ML-r²SCAN predicts that SrLaAlO4 (space group #137) has an electronic permittivity by r2SCAN of 4.02. ML-HSE06 gives Sr4PtO6 (space group #167) a predicted band gap of 3.93 eV. ML-r²SCAN gives Al2ZnRu4 (space group Fd-3m) (remark: without LO-TO splitting) a highest zone-center phonon of 345 cm-1. ML-r²SCAN+rVV10 with HSE06 band edges gives the Pm-3m scandium fluoride (100)/Fd-3m carbon(100) heterojunction a valence offset (film less substrate) of -4.75 eV.